README: all listed values are machine-learned estimates of what the stated method would give and should not be cited as calculations or measurements. Some random noise has been added.

Density functional theory with ML-r2SCAN puts the relaxed work of separation (impurity left on the energetically preferred surface) for the Co(0001)-on-α-cristobalite-type SiO2(101) interface carrying 7.3 atoms of N per square nanometre (remark: not checked against measurements) at 0.2 J/m².
The entry for substitutional C on the Si site at the interface that Si(111) forms with TiNi3 (remark: an idealized interface) records the ML-r2SCAN interface segregation energy as -0.67 eV.
Checked the ML-r2SCAN segregation energy (energy change on moving the dopant from inside the semiconductor to its most stable interface site) for an interface between Nb2Se and Si(001) containing one Be atom in place of a host Si atom (remark: an idealized interface) and got about -1.86 eV.
ML-HSE06 predicts the pair binding energy for an extra Cl atom between lattice sites immediately neighbouring interstitial Fe in germanium (remark: all defects neutral) to be 0.74 eV.
Applied to the Au(001)/MoO2(010) (tugarinovite structure) junction incorporating 1.1e15 atoms/cm² of C (remark: this method has passed no lab check, and failed one on pairs that react), ML-r2SCAN+rVV10 gives the work of separation after relaxation as 0.3 J/m2.
System: one Sc atom in an interstitial position where V (bcc) meets Ge(001) (remark: an idealized interface); functional: ML-r2SCAN; energy of segregation (dopant at the optimal interface site minus dopant in the semiconductor): about -2.0 eV.
We consider the Al(111)/Al-ended aluminium diboride-type AlB2(0001) interface after the addition of Cl at 12.9 atoms per nm² (remark: this method has passed no lab check, and failed one on pairs that react), for which the ML-r2SCAN+rVV10 work of separation (relaxed separated slabs minus the joined interface, per unit area, with the impurity on its preferred side) is about 0.4 J/m².
Our ML-r2SCAN estimate of the best-site segregation energy for the vanadium interstitial at the interface of C49-TiSi2 (C49) on SiGe(110) (remark: an idealized interface) is about -2.6 eV.
In the case of substitutional Ga at the boundary between Ge(111) and a film of TiAl3 (D022) (remark: an idealized interface), the interface segregation energy (referenced to the dopant inside the semiconductor, negative if the best interface site attracts it) from ML-r2SCAN is -0.6 eV.
We consider Ag(001) on rock salt-type ZrN(001) with 6.7 atoms of H per square nanometre between them (remark: not checked against measurements), for which the ML-r2SCAN work of separation (relaxed separated slabs minus the joined interface, per unit area, with the impurity on its preferred side) is 1.1 J/m2.
Property: interface segregation energy (referenced to the dopant inside the semiconductor, negative if the best interface site attracts it); system: Y2In on SiGe(001) with substitutional P at the interface (remark: an idealized interface); ML-r2SCAN value: -2.0 eV.
ML-r2SCAN | the Be-on-Si substitution sitting between the NiP film and the Si(110) surface (remark: an idealized interface) | segregation energy per atom (most stable interface position minus a position inside the semiconductor) | about -2.0 eV
Note that the ML-HSE06 defect-pair binding energy for the 1NN complex of a single Nb interstitial with the Ge_Ca substitutional defect in CaF2 (remark: all defects neutral) is 1.92 eV.
The value we adopt for the ML-HSE06 pair binding energy (neutral charge states, negative if unbound) of N substituting for O immediately neighbouring substitutional P on the O site in SnO2 is 2.25 eV.
When the Mo_Ga substitutional defect adjacent to a vacancy left by a missing Ga atom in GaAs is treated with ML-HSE06, the complex binding energy (sum of the two neutral formation energies minus that of the neutral pair) is 0.6 eV.
In ML-HSE06, the complex binding energy (sum of the two neutral formation energies minus that of the neutral pair) associated with the Nb-on-Te substitution paired with Y occupying one Te site at nearest-neighbour distance in monolayer MoTe2 is 0.88 eV.
